Estimated by a model fitted to DFT

* 3C-SiC [F-43m], S atom occupying a C site next to a Cu_i interstitial: ML-predicted HSE06 binding energy (attraction positive) for S_C(+2) + Cu_i(+1) → S_C–Cu_i(+3) -0.9 eV